ML-r2SCAN+rVV10 gives Pb2Sb3Te in Cm a reflectance at 550 nm of 72.6 %.

ML-DFT (r2SCAN) predicts that LaSc2Mg in P4/mmm has a reflectance at 550 nm of 62.7 %.

ML-DFT (r2SCAN) gives Sc2MgCu2 in Immm a reflectance at 550 nm of 56.3 %.

ML-DFT (r2SCAN) predicts that Au3Al2Ge in Cmcm has a reflectance at 550 nm of 65.0 %.

ML-DFT (r2SCAN) predicts that Rh4AuIn5 in P4/mmm has a reflectance at 550 nm of 50.3 %.

ML-r2SCAN+rVV10 predicts that BaSr2Cu2 in Cmc2_1 has a reflectance at 550 nm of 56.0 %.

ML-DFT (r2SCAN) gives Ba2La4Li3Al in P-4m2 a reflectance at 550 nm of 61.2 %.

ML-DFT (r2SCAN) predicts that Ni3Pt4Sb in I4/mmm has a reflectance at 550 nm of 60.3 %.

ML-DFT (r2SCAN) gives Nb2Ga5 in R-3m a reflectance at 550 nm of 51.2 %.

ML-r2SCAN+rVV10 predicts that Mn3AuO2 in Cmm2 has a reflectance at 550 nm of 36.9 %.

ML-DFT (r2SCAN) gives Rh4Zn3Sc in R-3m a reflectance at 550 nm of 50.0 %.

ML-DFT (r2SCAN) predicts that LaPdSi in P4/nmm has a reflectance at 550 nm of 45.3 %.

ML-DFT (r2SCAN) predicts that In2Ag3Au8 in C2/m has a reflectance at 550 nm of 74.0 %.

ML-DFT (r2SCAN) gives CaIr6Si4 in P-6m2 a reflectance at 550 nm of 48.9 %.

ML-DFT (r2SCAN) predicts that ScIr6Sn2 in P21/c has a reflectance at 550 nm of 58.4 %.

ML-r2SCAN+rVV10 gives Pb3UF6 in P-31m a reflectance at 550 nm of 21.3 %.